Estimates, from a fitted model

Columns: ML-estimated bulk modulus [GPa]; ML-estimated ΔH_f [eV/atom]; ML-estimated Hill shear modulus [gigapascals]; ML-estimated temperature of fusion [kelvin]; ML-estimated Debye temperature [K]
Lu1.98Co0.02Ir2O7 | 212 -2.28 75 1937 350
Br<sub>2</sub>F<sub>5</sub>LaNi<sub>2</sub> | 44.8 -2.57 22.8 1171 260
SrEuFeCu0.95Ni0.05O5 | 119 -2.35 63 1667 390
Zr5AgSn3 | 110 -0.64 60 1960 300
ClGaSe (F-43m) | 23.2 -1.06 12.1 842 190
Pt<sub>6</sub>Ru<sub>3</sub>Ti<sub>2</sub> | 262 -0.55 124 1977 350